Estimates, from a fitted model

# ML-estimated forbidden gap [eV]; ML-estimated melting point [K]; ML-estimated bulk modulus [GPa]; ML-estimated high-frequency dielectric constant
Cu2PdO4 (space group Cmmm), 1.0 1215 134 8.3
Cs0.9Ba0.1PSe6, 2.1 729 13.8 5.5
GdN₅Si₃, 4.5 2124 177 4.70
Er0.5SrRbLu0.5Te3, 2.3 1555 27.1 5.7
Cs₃Mn₄Nb₉O₃₂, 2.2 1587 102 4.89
Br₀.₁₆I₁.₈₄, 1.2 364 8.1 7.1
ZrBr2.5I0.5, 1.0 844 15.2 7.7
Li₀.₉₇Cu₀.₀₃GaS₂, 3.8 1298 53 4.47
Ba₄CuNaO₁₀V₂, 2.0 1681 75 3.89
Al₂Mg₆Se₁₁Sn, 2.4 1319 42.8 5.2
CO₆Se₂, 4.9 548 21.5 3.38
HgRb₂S₄Sn, 2.7 990 21.0 4.56
MnSi₂, 0.62 1498 152 26.2
YIr₀.₅Pt₀.₅O₄, 0.71 1658 160 7.1
Cs₂AgBi₀.₉Sb₀.₁Br₆, 2.1 820 23.7 4.83
Cl₃CoH₄P, 3.5 453 16.8 3.38
CuIn0.9Al0.1S2, 1.6 1337 70 6.8
AsClSe, 2.2 491 17.2 6.5
V₂Co₁.₇Fe₀.₃O₇, 1.7 1305 102 4.77
Li₁.₆₉₅₆Na₀.₁₈₈₄Ni₀.₀₃₈₄O, 4.1 1293 76 2.78
Li3CrSb3, 0.39 852 30.8 11.6
EuP2ErO8, 3.7 1727 133 3.20
Cu₂N₄SnTl₂, 0.9 863 84 10.6
Hg₂.₅Ba₀.₅AsSe₄Br, 2.1 829 27.1 7.4
In₃O₆Pr, 3.1 2119 166 4.19
Co2Ba0.12Mn2.88O8, 1.4 1596 167 6.6
Cs₂LiDy₀.₉₆Al₀.₀₄Cl₆, 7.4 1000 22.8 2.84
Cs₂Se₄W, 2.0 935 12.1 4.54
Ba₃ClTe₄Y, 2.2 1690 31.5 5.7
ZnAs₀.₀₃Sb₀.₉₇, 0.57 838 55 20.6
Rb₀.₇₅K₀.₂₅TbS₂, 3.7 1825 45.1 4.49
Cd₀.₈₉Zn₀.₁₁O, 2.6 1493 147 5.1